Formula & Space group & Theory & Result \\
\hline
orthorhombic magnesium cobalt germanide Mg$_4$Co$_7$Ge & Amm2, No. 38 & ML-r²SCAN & Re(ε) at 633 nm -7.5 \\
Li3CoF6 & C2/c & ML-r2SCAN+U shifted to the HSE06 gap & direct optical absorption coefficient α at λ = 589 nm 0.0 per μm \\
rhombohedral Ti-Na-Mg compound Ti$_3$Na$_4$Mg & R-3m, No. 166 & ML-r²SCAN & ρ$_{calc}$ 2.12 g/cm3 \\
MnSb4Pb2O9 & P63/m & ML-r2SCAN and HSE06 & reflectivity below the band gap 0.126 \\